Machine-learning estimates for materials that may not exist.

ML-r2SCAN+rVV10 with HSE06 band edges run on Li5NbO4 (Pnma), Nb vacancy, in the growth that favours it most (remark: further charges may be stable) finished: ΔHf (EF = E_VBM + Eg/2) = 1.34 eV
ML-r2SCAN+rVV10 run on Co(OH)₂ in bilayer form (remark: this method failed a lab check) finished: interfacial work of separation = 0.621 J m⁻²
ML-r²SCAN run on Y₃Zr/a-HfO₂ interface (remark: a learned potential made the glass; this method failed a lab check) finished: gate electrode EWF = 3.31 eV
ML-r²SCAN run on V9In4N6 (P3m1), (0001) surface finished: E_surf = 0.58 J m⁻²
an ML model of a dielectric-dependent hybrid+SOC run on junction between YScO₃ and KTa₀.₇₅Nb₀.₂₅O₃, pseudomorphic on SrTiO₃(001) (remark: this method failed a lab check) finished: valence band step from KTa₀.₇₅Nb₀.₂₅O₃ to YScO₃ = 0.05 eV
ML-HSE06 run on Ba2Th3O8 (C2/m) finished: ε∞ = 3.45
ML-HSE06 run on Hf₃N₄ (hafnium(IV) nitride) (C2/c, No. 15), native N interstitial (remark: further charges may be stable) finished: (+/0) charge transition level above the VBM = 0.75 eV
ML-r²SCAN run on Sr₉Gd₂Ga₁₂Cu₁₂Ru₄ (Amm2, No. 38) finished: shear modulus G = 31.9 GPa